ML estimates for real and hypothetical materials:

With ML-r²SCAN, we obtain for Sc3Co3Tc15Au2 (I222) a plasma energy of 2.56 eV.

With ML-r²SCAN, we obtain for Ni2AuZn8 (C2/m) a plasma energy of 6.45 eV.